ML-r2SCAN predicts that Ga₂PdSrGe [No. 44] has a density of 6.7 g/cm³. ML-r2SCAN predicts that Rh₆Pt₂₁In₄Mg₃Sr₁₁ [No. 160] has a predicted band gap with spin-orbit coupling of 0.0 eV. ML-r2SCAN gives In₂MgLi₅ [No. 139] a magnetic moment of 0.00 μB/atom. ML-r2SCAN predicts that K2BaO4 [I41/a] has a hole mass (in the ab plane) of 7 m_e. ML-r2SCAN predicts that RuNb₄Ta₅ [No. 123] has an elastic constant (C13) of 159 GPa. ML-r2SCAN+rVV10 predicts that Th₃P₄(110) (I4̄3d) grown on MgO₂H₂(0001) (P3̄m1) has an interface dipole of 2.8 eV. ML-r2SCAN gives SrAlTaO5 [P21/c] a r2SCAN gap without the coupling of 4.4 eV. ML-r2SCAN gives Pt₆Pd₉Co₂₀Ga₃Al₂Sr₁₀ [No. 82] a states at the Fermi level of 0.42 per eV per atom. ML-r2SCAN predicts that Ti₃Au₃MnMg₂ [No. 44] has a lead of parallel spins over the best other order of -11 meV per magnetic atom. ML-r2SCAN gives RhRu₂MgY₄ [No. 166] a cohesive energy of 5.0 eV/atom. ML-HSE06 predicts that Nb₂Ac₅O₁₂ [No. 12] has a density of 7.7 g/cm³. ML-r2SCAN+rVV10 predicts that Sc–Si glass (49 at.% Sc and 51 at.% Si, density 2.475 g/cm³) (remark: a learned potential made the glass) has a mean bond length of 2.43 Å. ML-r2SCAN predicts that KLi2CrF6 [Pnnm] has a magnetisation of 0.28 T. ML-r2SCAN, of the electrons alone, at long wavelengths gives TiCdCs₂O₄ [No. 82] a refractive index of 1.8. ML-r2SCAN predicts that ZnNbP [No. 62] has a zero point energy of 41 meV/atom. ML-r2SCAN predicts that Au3Re4Ni [I4/mmm] has a Poisson ratio of 0.36. ML-r2SCAN predicts that Ga₈Mg₃Ca₃ [No. 71] has a rms Fermi velocity of 6.7 ×10⁵ m/s. ML-r2SCAN gives CaTiIr2 [P4/mmm] a density of 11 g/cm³. ML-r2SCAN predicts that GeRh₃Ga₂ [No. 221] has an interband ε2 (0.5 eV) of 29. ML-r2SCAN predicts that Al6ZnSi4Ag7 [Pmm2] has a highest plasma frequency of 5.7 eV. ML-r2SCAN+rVV10 with HSE06 band edges predicts that Sr_Cd in CdSr₂Se₃ [No. 9] (growth conditions most conducive to defect formation) (remark: further charges may be stable) has a formation energy with Fermi level at valence band top (charge +2) of 1.4 eV. ML-r2SCAN+rVV10 with HSE06 band edges predicts that I4/mcm Ir3Si(101) on Pm-3m LaAlO3(110) (remark: this method failed a lab check) has a hole barrier of 3.4 eV. ML-r2SCAN predicts that CaCd3O4 [P-43m] has a transverse sound speed of 1.7 km/s. ML-r2SCAN+rVV10 predicts that C₈H₁₂BiZn₂I₅N₄ [No. 2] has an electron density of states mass of 5 m_e. ML-HSE06 gives Li₂KF₃ [No. 59] a predicted band gap with spin-orbit coupling of 9.0 eV. ML-HSE06, of the electrons alone, at long wavelengths predicts that strontium pyrotantalate [No. 36] has a refractive index of 2.0. ML-r2SCAN gives In₂BeSe₄ [No. 82] a largest longitudinal e of 0.2 C/m². ML-r2SCAN gives Y₂CTe [No. 166] an elastic constant (C11) of 171 GPa. ML-r2SCAN+rVV10 gives Ca₂Li₄Rb₄At₉Cl₃ [No. 4] a hole density of states mass of 2.7 m_e. ML-r2SCAN predicts that Ru₃WTi₃ [No. 14] has a daylight through a 10 nm film of 11 %. ML-r2SCAN+rVV10 and r2SCAN predicts that LaPS4 [P-1] has a total infrared intensity of 2007 km/mol. ML-r2SCAN+rVV10 gives InAgSb₄ [No. 62] a bulk over shear modulus of 2.4.